| Crystal | Symmetry | Theory | Remark | Result |
|---|---|---|---|---|
| Y6CaSi2S14 | P3 | ML-DD-r2SCANH with spin-orbit coupling | - | predicted band gap E_g 3.39 eV |
| amorphous Ti0.6Hf0.4O2/monolayer MoSe2 stack | - | ML-r2SCAN with hybrid band edges | a learned potential made the glass; this method failed a lab check | CBO (insulator relative to the semiconductor) 0.53 eV |
| LaOCl(001) on top of KErS2(0001), fit 2 | - | ML-r2SCAN+rVV10 with HSE06 band edges | 4f levels left out | VBO (film relative to the substrate) -4.90 eV |
| amorphous La57Sr23Hf20 oxide | - | ML-DFT (r2SCAN) | a learned potential made the glass | zero-frequency dielectric constant 21.9 |
| NbCaAsO6 | P312 | ML-DFT (r2SCAN) | - | static ε_r 17.6 |
| (131) Sn3SiO surface | Cmcm | ML-DFT (r2SCAN) | - | γ_surf 0.48 J/m^2 |
| ZrCoAsZn | F-43m | ML-DFT (r2SCAN) | - | plasma frequency 2.08 eV |
| ScB2/Si(001), with interfacial Er | - | ML-r2SCAN with HSE06 band edges | this method failed a lab check; 4f levels left out | n-type barrier height 0.24 eV |